Machine-learning estimates, not calculations

At the ML-r²SCAN+rVV10 level, V(110) on Li-ended LiAlO2(101) (γ-LiAlO2 structure) (remark: this method failed a lab check: a work of adhesion's change between two substrates) shows an interfacial work of separation of 1.08 J m⁻².

At the ML-r²SCAN+rVV10 level, AuZn(110)/β-Co(110) shows an interfacial work of separation of 3.22 J m⁻².